Estimates, from a fitted model

# ML-estimated volume per atom [Å^3]; ML-estimated Vickers hardness [gigapascals]; ML-estimated Youngs modulus [GPa]; ML-estimated Debye characteristic temperature [K]; ML-estimated thermal conductivity [W/(m K)]
Sr6CdW3S16: 24, 2.57, 55, 249, 0.95
Cu2SeO3F2: 12.5, 3.41, 75, 327, 1.97
Mg2FeWO6: 10.6, 8.1, 178, 493, 3.58
Ba2PtSnO6: 14.0, 9.0, 175, 386, 4.24
Cu2H4C4I2N2Cl: 16.4, 1.95, 19.1, 188, 1.51
RbSbS3: 29, 0.73, 23.0, 172, 1.04
Cs2W2PbO8: 19.3, 2.57, 39.1, 181, 0.89
LaBi4C19Se4S2Cl: 21, 3.17, 30.4, 199, 2.67
TiFe2Ge: 12.2, 8.4, 320, 569, 19.6
FeBRb8N2: 41, 0.94, 10.9, 111, 0.89
BaAgPS4 (Pna21): 24, 2.00, 43.5, 227, 0.73
NaCa4(BN2)3: 13.5, 6.6, 113, 529, 4.04
BeAl2Cl4: 25, 1.52, 20.5, 224, 1.84
Na2SrVO4F: 14.3, 3.63, 75, 393, 1.71
C4SI4O2: 26, 1.38, 12.5, 131, 1.38
Al2O7Ti2: 11.2, 10.6, 218, 680, 4.48